Neural-network predictions for real and hypothetical materials.

Calculations on TaMn2Ni in P4/mmm with ML-DFT (r2SCAN) yield a smallest eigenvalue of the unscreened plasma frequency tensor of 3.08 eV.
Calculations on Sr2Fe2Ge7Rh6 in R-3c with ML-DFT (r2SCAN) yield a smallest eigenvalue of the unscreened plasma frequency tensor of 1.53 eV.
With ML-r2SCAN+rVV10, we obtain for Hf2Te3 in R-3c a smallest eigenvalue of the unscreened plasma frequency tensor of 1.62 eV.
With ML-DFT (r2SCAN), we obtain for Sc4Zn5Sn6 in Ibam a smallest eigenvalue of the unscreened plasma frequency tensor of 2.49 eV.
Calculations on In6Rh5Mg in Immm with ML-DFT (r2SCAN) yield a smallest eigenvalue of the unscreened plasma frequency tensor of 3.40 eV.
Calculations on PtPd2Ag6Mg3 in Pmmn with ML-DFT (r2SCAN) yield a smallest eigenvalue of the unscreened plasma frequency tensor of 5.68 eV.
With ML-DFT (r2SCAN), we obtain for SnPt2Mg3Sc3 in P-62m a smallest eigenvalue of the unscreened plasma frequency tensor of 2.49 eV.
With ML-DFT (r2SCAN), we obtain for Cu16AuY2 in R3m a smallest eigenvalue of the unscreened plasma frequency tensor of 3.96 eV.
Calculations on Mg3Au4As in R-3m with ML-DFT (r2SCAN) yield a smallest eigenvalue of the unscreened plasma frequency tensor of 5.17 eV.
With ML-DFT (r2SCAN), we obtain for Zn2RhTi in Pmmn a smallest eigenvalue of the unscreened plasma frequency tensor of 3.12 eV.
Calculations on Ir5CaP in P4/mmm with ML-DFT (r2SCAN) yield a smallest eigenvalue of the unscreened plasma frequency tensor of 4.35 eV.
Calculations on SnGaZnLa in Cmmm with ML-DFT (r2SCAN) yield a smallest eigenvalue of the unscreened plasma frequency tensor of 4.11 eV.
With ML-DFT (r2SCAN), we obtain for Pt2Sn2Ni5Zr2La2 in P3m1 a smallest eigenvalue of the unscreened plasma frequency tensor of 1.82 eV.
With ML-DFT (r2SCAN), we obtain for PtGaTa6La in P-62m a smallest eigenvalue of the unscreened plasma frequency tensor of 2.25 eV.
Calculations on Pd3CoSc4 in P4/mmm with ML-DFT (r2SCAN) yield a smallest eigenvalue of the unscreened plasma frequency tensor of 4.36 eV.
Calculations on SrCaPd2 in Amm2 with ML-DFT (r2SCAN) yield a smallest eigenvalue of the unscreened plasma frequency tensor of 2.00 eV.
Calculations on Mg9Ni18GeSbS3 in Cm with ML-DFT (r2SCAN) yield a smallest eigenvalue of the unscreened plasma frequency tensor of 1.77 eV.
Calculations on Sn2Th3Ce2N5 in Cmcm with ML-DFT (r2SCAN) yield a smallest eigenvalue of the unscreened plasma frequency tensor of 0.60 eV.
Calculations on AlPt12Mg3 in P4/mmm with ML-DFT (r2SCAN) yield a smallest eigenvalue of the unscreened plasma frequency tensor of 4.78 eV.
Calculations on Ni8Ti4Ge3C9 in P6_3/mmc with ML-DFT (r2SCAN) yield a smallest eigenvalue of the unscreened plasma frequency tensor of 1.50 eV.
With ML-DFT (r2SCAN), we obtain for Sn3PtCaGa in R-3 a smallest eigenvalue of the unscreened plasma frequency tensor of 2.97 eV.
With ML-r2SCAN+rVV10, we obtain for Bi2CdSr in I4/mmm a smallest eigenvalue of the unscreened plasma frequency tensor of 0.80 eV.
With ML-DFT (r2SCAN), we obtain for Ca2Au2In3 in C2/m a smallest eigenvalue of the unscreened plasma frequency tensor of 4.38 eV.
With ML-DFT (r2SCAN), we obtain for Ni6Pd5Cu in Cmmm a smallest eigenvalue of the unscreened plasma frequency tensor of 5.55 eV.